Estimated by a model fitted to DFT

- α-quartz SiO2, substitutional scandium on the silicon sublattice beside sulfur substituting for oxygen: ML-predicted HSE06 complex binding energy for total charge -1 0.35 eV
- BN (F-43m), complex of In replacing a B atom and Si in place of one B atom: ML-estimated HSE06 complex binding energy for total charge +1 -0.17 eV
- rutile GeO2, Ti on Ge's site next to interstitial Cl: surrogate HSE06 charge-conserving binding energy for Ti_Ge(0) + Cl_i(+1) → Ti_Ge–Cl_i(+1) 0.38 eV
- zinc-blende InP, Ge_In-N_P pair: ML-predicted HSE06 complex binding energy for total charge -1 -0.09 eV
- theta-Al2O3, F_i-Mn_i pair: surrogate HSE06 charge-neutral pair binding energy 3.79 eV
- zinc-blende GaP (F-43m), Ti on Ga's site next to Zr on Ga's site: estimated HSE06 reaction energy gain for Ti_Ga(-1) + Zr_Ga(0) → Ti_Ga–Zr_Ga(-1) 0.29 eV
- molybdenite (MoS2) (P63/mmc), nearest-neighbor pair of a Li interstitial and Y replacing a Mo atom: ML-estimated HSE06 charge-conserving binding energy for Y_Mo(-2) + Li_i(+1) → Y_Mo–Li_i(-1) 0.85 eV
- cassiterite (SnO2), Ti_Sn substitutional defect directly beside an interstitial Li atom: ML-HSE06 equilibrium binding energy at mid-gap 0.2 eV
- anatase TiO2, complex of one Re atom in place of a host Ti atom and one Ta atom in place of a host Ti atom at nearest-neighbour separation: ML-predicted HSE06 binding energy evaluated at mid-gap -0.23 eV
- wurtzite GaN (P63mc), interstitial Be next to interstitial vanadium (V, which isn't a vacancy): ML-predicted HSE06 hybrid DFT association energy (energy released on pairing) for Be_i[2+] + vanadium_i[0] + e⁻ -> (Be_i-vanadium_i)[+] 1.12 eV
- 4H-SiC (P63mc), first-neighbour pair formed by Nb on the C sublattice and Pt substituting for C: estimated HSE06 complex binding energy, Nb_C(+1) + Pt_C(0) → Nb_C–Pt_C(+1) 0.73 eV
- CaF2 (Fm-3m), nearest-neighbour pair of Si occupying one Ca site and one N atom in an interstitial position: ML-HSE06 binding energy of the +5 complex -0.38 eV
- zircon-type HfSiO4, complex of substitutional Al on the Si sublattice and an extra, interstitial Cu atom: ML-predicted HSE06 binding energy of the +1 complex 1.23 eV
- In0.5Ga0.5As, with In and Ga in alternate (001) planes (the real alloy is mostly random), complex of an Al atom occupying an In site and a Sn atom occupying an In site: ML-HSE06 binding energy (positive if they attract) (Fermi level at mid-gap) -0.05 eV
- Cu2O (Pn-3m), nearest-neighbour configuration of the Li interstitial and one Li atom in place of a host Cu atom: ML-predicted HSE06 binding energy, neutral complex from neutral partners 0.01 eV
- bixbyite In2O3, nearest-neighbor pair of a Mo_In substitution and molybdenum in place of one indium atom: ML-HSE06 defect-pair binding energy for Mo_In(+2) + Mo_In(+2) → Mo_In–Mo_In(+4) -1.11 eV